Estimates for ideal, clean interfaces

estimated r²SCAN+rVV10 gives P-6m2 TaN(11-20) on a P-4m2 InGaP2(100) [zincblende (110)] substrate (remark: this method failed a lab check: work of separation) a work of separation W_sep of 1.8 J/m2.
estimated r²SCAN+rVV10 predicts that Fm-3m NbN(100) on an I4/mcm Mo2B(101) substrate has a work of separation W_sep of 3.77 J/m2.
estimated r²SCAN+rVV10 gives Pnma Cr3C(010) on C2/m Ta2Te3(20-1) a work of separation W_sep of 2.05 J/m2.
estimated r²SCAN+rVV10 predicts that Pm-3m LaCd(110) on a P6_3mc MoN(10-10) substrate has a work of separation W_sep of 2.93 J/m2.
estimated r²SCAN+rVV10 predicts that Im-3m Na(110) on a Pm-3m MgAu(111) substrate has a work of separation W_sep of 1.36 J/m2.
estimated r²SCAN+rVV10 predicts that Fm-3m Ag(111) on an I4/mcm Ta5Si3(101) substrate has a work of separation W_sep of 2.59 J/m2.
estimated r²SCAN+rVV10 gives Fd-3m YNi2(110) on a Fm-3m Pt(111) substrate a work of separation W_sep of 4.77 J/m2.
estimated r²SCAN+rVV10 predicts that P21/m TaSe3(001) on F-43m BeSe(110) (remark: this method failed a lab check: work of separation) has a work of separation W_sep of 0.35 J/m2.
estimated r²SCAN+rVV10 predicts that P-31m Ta2N(11-2-1) on a C2/m TaSb2(20-1) substrate has a work of separation W_sep of 2.54 J/m2.
estimated r²SCAN+rVV10 gives R32 Ni3S2(01-12) on P63/mmc Cr2AlC(10-10) a work of separation W_sep of 2.46 J/m2.
estimated r²SCAN+rVV10 gives P-6m2 NbN(10-10) on a Fddd Ag2SO4(001) substrate (remark: this method failed a lab check: work of separation) a work of separation W_sep of 1.15 J/m2.
estimated r²SCAN+rVV10 gives P4/mbm YB4(100) on an Im-3m V(100) substrate a work of separation W_sep of 3.2 J/m2.
estimated r²SCAN+rVV10 predicts that Fm-3m CoO(100) on a F-43m AlAs(100) substrate has a work of separation W_sep of 1.43 J/m2.
estimated r²SCAN+rVV10 gives P6_3/mmc Ru(10-10) on a R3m RbIO3(11-20) substrate (remark: this method failed a lab check: work of separation) a work of separation W_sep of 1.23 J/m2.
estimated r²SCAN+rVV10 gives Fm-3m Ag(110) on P-3m1 Ag2F(01-11) a work of separation W_sep of 1.62 J/m2.
estimated r²SCAN+rVV10 predicts that P-3m1 Hf2N2S(0001) on an I-42d MgGeAs2(100) substrate has a work of separation W_sep of 0.93 J/m2.